Compound & Symmetry & System & Method & Remark & Result \\
\hline
Ba$_{4}$RhAsI$_{2}$ & P2/m & - & ML-r2SCAN+rVV10 and HSE06 & - & electronic part of the polarisability (α$_{el}$) 47.1 Å³ per formula unit \\
Cs$_{2}$LuIrO$_{6}$ & Fm-3m & - & ML-r²SCAN & - & solar absorptivity of the opaque material 67.3 % \\
K2CuVSe2S2 & C2/c & - & ML-r2SCAN shifted to the HSE06 gap & - & direct optical absorption onset E$_{onset}$ at 1 μm⁻¹ 2.23 eV \\
ZnSe$_{0.0625}$S$_{0.9375}$/Mg$_{0.5}$Zn$_{0.5}$S, strained to GaAs (001) & - & - & ML-HSE06 + spin-orbit coupling & - & estimated bandgap of Zn$_{0.5}$Mg$_{0.5}$S 3.61 eV \\
Mg$_{8}$AlReNi$_{6}$As$_{2}$ & P3m1 & - & ML-r²SCAN & - & S-wave velocity V$_{S}$ 3.08 km/s \\
ruthenium(IV) sulfide & Pnnm & neutral S-site vacancy (VS), S-rich & ML-r²SCAN & - & defect formation energy (no ionic relaxation) 3.76 eV \\
C13H10I2O2PdSe & P-1 & - & ML-r2SCAN+rVV10 shifted to the HSE06 gap & - & birefringence at 589 nm 0.66 \\
magnesium selenide & P6$_{3}$mc & interstitial H atom (H$_\text{i}$), in the growth that favours it most & ML-r2SCAN+rVV10 with HSE06 band edges & further charges may be stable & energy of formation for net charge 0 with the electron chemical potential at the VBM 2.78 eV \\
NaFeH$_{4}$P$_{4}$O$_{14}$ & P-1 & - & ML-r2SCAN+U+rVV10 & - & phonon free energy F$_{ph}$(1000 K) -86 meV atom⁻¹ \\
RbVO(TeO4)2 & P212121 & - & ML-r2SCAN shifted to the HSE06 gap & - & birefringence at 589 nm 0.077 \\
HfAg$_{5}$P$_{2}$ & Immm & - & ML-r²SCAN & - & N(E$_{F}$) 0.258 per eV per atom \\
YTi$_{2}$Ga$_{4}$ & I4/mmm & - & ML-r²SCAN & - & R at λ = 650 nm 49.8 % \\
vacancy-ordered double perovskite cesium hexaiodotitanate & - & - & ML-r2SCAN+rVV10 and r2SCAN & - & Fröhlich coupling constant α for holes 2.73 \\
Ba2Ga3Al6 & P-62m & - & ML-r²SCAN & - & interband imaginary permittivity ε″ at 1.25 eV 31.0 \\
TlHf$_{5}$Se$_{8}$ & C2/m & - & ML-r²SCAN & - & atomic volume 24.2 Å3/atom \\
PdNiO$_{2}$ & P6$_{3}$/mmc & - & ML-r²SCAN & - & absorption cross section per unit volume of a small sphere in water from 400 to 700 nm 23.5 μm²/μm³ \\